Estimates, from a fitted model

Table. ML-estimated high-frequency permittivity.
KSm(RuO3)2 is 8
NiCuO2 is 6.1
NaMgCl3 is 2.6
P2Se6Sn (No. 146) is 9
Ag6Hg3H4NCl13 is 3.6
Ce6Sb15Ir10 is 18
CBr is 3.6
Zn6Ga2Pd3O15 is 5.6
Nd3PS7 is 6.3
CeTl2N2O8 is 3.4
KFe(MoO4)2 is 3.7
InAgSe3Co is 7.9
NaGeSb is 12
TlLaS2 is 6.5
KSi2N3 (No. 15) is 3.9
Zn7CrO12 is 4.1
FeS5Ta2 is 18
IrAs2O7 (No. 2) is 4.7
PdBr is 7.5
Cr(BSe2)3 is 6.8
Ta2FeSn2O8 is 5.7
Ba6Nb3GaO15 is 3.9
Ge2Sb2Te4S is 32
SrAg4TeP2S7 is 6.1